Neural-network predictions for real and hypothetical materials (not simulated directly):

| Crystal | Functional | Remark | Contact angle [degrees] |
|---|---|---|---|
| rock salt-type HfN(110) with a Rh(001) overlayer | ML-r²SCAN+rVV10 | this method failed a lab check | 60 |